Approximate values from a learned model for known or invented materials (not calculations)

ML-r2SCAN predicts that La₁₀Al₆Fe₃Si₁₂Rh₃ (I4/mmm) has an interband ε2 at 3 eV of 14.7. ML-r2SCAN gives SiNi₄Ru₂Pb (P4/mmm) an average imaginary part of the interband relative permittivity (800–2500 nm) of 48.3. ML-r2SCAN gives Sr2Pt3Ge5 (Ibam) a plasma frequency along the direction where it is highest of 3.63 eV. ML-r2SCAN+rVV10 predicts that ScPSe₂S₂ (P1̄) has a Debye temp. of 229 K. ML-r2SCAN gives Mg17CAl11 (Cm) a crystal density of 2.16 g/cm3. ML-r2SCAN gives LiBeP (P4/nmm) (at 300 K) a percentage contribution of four-phonon processes to the scattering of heat-carrying phonons of 12.5. ML-r2SCAN+U and PBEsol+U gives BaSi₃O₆ (C2/m) a position of the strongest infrared absorption band of 857 cm-1. ML-r2SCAN+rVV10 gives ZnGa2Se3S (P63/m) (at 300 K) a median group velocity of heat-carrying phonons of 2.10 km/s. ML-r2SCAN gives AlV₄Ga₇O₂₂ (P1̄) (at 300 K) a frequency ω at which the normalized cumulative κL reaches 90% of 181 cm-1. ML-r2SCAN gives Li₄TaN₃ (Ibca) a Fröhlich polaron coupling constant for holes of 2.35. ML-r2SCAN shifted to the HSE06 gap gives Ba₂SeF₂ (I4/mmm) an estimated blueshift of the absorption onset from the bandgap of 0.096 eV. ML-r2SCAN+U gives Ca₃Hf₃(TeO₆)(SbO₄)₂ (P321) an electron effective mass in the ab plane of 1.02 m_e. ML-r2SCAN with HSE06 band edges gives C on P's site in ZnSnP14 (Pnma) (in the growth that favours it most) (remark: further charges may be stable) an E_form at the VBM (q = -1) of 2.79 eV. ML-r2SCAN+rVV10 predicts that NbRuSb(100) deposited on SnO₂(100) has a dipole potential step across the interface of -2.00 eV. ML-r2SCAN predicts that a neutral Ga vacancy in Ti63Ga (Fmm2) (Ga-rich) has a change in total magnetic moment of 0.02 μ_B. ML-r2SCAN+rVV10 and r2SCAN predicts that NaTbGeS₄ (P2₁) has an elastic constant C13 of 17 GPa.